{"formula": "Mg₂HoTaO₆", "sg": "P2₁/c", "xc": "ML-DFT-r2SCAN", "αe": 3.9}
{"formula": "Y8Mn3ZnGe4O24", "sg": "P2/m", "xc": "ML-DFT-r2SCAN", "αe": 1.94}
{"formula": "Sr2ZrGeO6", "sg": "Ima2", "xc": "ML-DFT-r2SCAN", "αe": 2.29}
{"formula": "LiAlO₂", "sg": "Ima2", "xc": "ML-DFT-r2SCAN", "αe": 1.77}
{"formula": "Ba₃Na₂O₄", "sg": "C2/m", "xc": "ML-r²SCAN+rVV10 and r²SCAN", "αe": 3.32}
{"formula": "Sr₂NdAlO₅", "sg": "P2₁", "xc": "ML-DFT-r2SCAN", "αe": 2.83}
{"formula": "LiSi₂BiO₆", "sg": "Fm-3m", "xc": "ML-DFT-r2SCAN", "αe": 3.50}
{"formula": "Ga(OH)₃", "sg": "P2₁2₁2₁", "xc": "ML-DFT-r2SCAN", "αe": 1.75}
{"formula": "Na₂CsP", "sg": "Cmcm", "xc": "ML-DFT-r2SCAN", "αe": 0.93}
{"formula": "CuBeGaS₃", "sg": "Cm", "xc": "ML-DFT-r2SCAN", "αe": 0.44}
{"formula": "MgBe₂Ge₃N₆", "sg": "I-42d", "xc": "ML-DFT-r2SCAN", "αe": 0.64}
{"formula": "NaBi(CO₃)₂", "sg": "R-3m", "xc": "ML-DFT-r2SCAN", "αe": 4.6}